| formula | space group | system | method | result |
|---|---|---|---|---|
| HfCo3Al2 | P4/mmm, #123 | (312) slab | ML-RPBE | hydrogen adsorption energy calculated with the RPBE functional -0.7 eV |
| K2Cr3As3 | Amm2, #38 | (211) slab | ML-r²SCAN | r2SCAN-calculated oxygen adsorption energy ΔE_O -1.1 eV |
| Zr6TiIn4Pt | P4/mmm, #123 | (211) slab | an ML model of the study of adsorption in HSE06+D4 (starting from r2SCAN's structures) | energy change on hydrogen adsorption using the HSE06 hybrid functional with Grimme's D4 dispersion -1.3 eV |
| ScAl2 | Cmmm, #65 | (010) slab | ML-RPBE | OH adsorption energy (RPBE) -1.3 eV |
| Ag6Zn2Ga3 | R-3m, #166 | (10-14) slab | ML-RPBE | hydrogen adsorption energy calculated with the RPBE functional 0.4 eV |
| In2W2O5 | Pbca, #61 | (010) slab | ML-r²SCAN | r2SCAN-calculated oxygen adsorption energy ΔE_O 1.2 eV |
| La4Ni3Ru | Pmm2, #25 | (100) slab | an ML model of the study of adsorption in HSE06 (starting from r2SCAN+rVV10's structures) | E_ads of CO (HSE06) -2.4 eV |
| YAs | F-43m, #216 | (110) slab | ML-RPBE | OH adsorption energy (RPBE) -0.5 eV |
| Zn12In8Ni5Pt5 | Pbam | (100) surface | ML-r²SCAN | r2SCAN-calculated hydrogen adsorption energy ΔE_H -0.4 eV |
| InTiSbO6 | P312 | (2-1-12) surface | an ML model of the study of adsorption in HSE06 (starting from r2SCAN's structures) | E_ads of CO (HSE06) -0.6 eV |
| InMoN2 | P-3, #147 | (3-2-11) slab | ML-RPBE | COOH adsorption energy (RPBE) -0.5 eV |
| In2AsSe | P4/mmm, #123 | (110) slab | an ML model of the study of adsorption in HSE06+D4 (starting from r2SCAN's structures) | energy change on oxygen adsorption using the HSE06 hybrid functional with Grimme's D4 dispersion 1.4 eV |